a-Te37Si35Se28
functional: ML-HSE06 hybrid DFT
remark: a learned potential made the glass
predicted gap without tail states: 2.16 eV